Surrogate-model predictions

Task: estimate the ML-r²SCAN+rVV10 result for bct Pa(110) deposited on hexagonal Co(10-11).
Answer: work of separation 5.1 J/m²